Al$_2$BeSi$_2$O$_8$ in I4$_1$/acd; ML-r2SCAN; r2SCAN electronic dielectric constant 2.95